Estimated by a model fitted to DFT

## Pm-3m NdZn(100) on I41md TaP(001)
surrogate r²SCAN+rVV10 results
separation work: 3.67 J m-2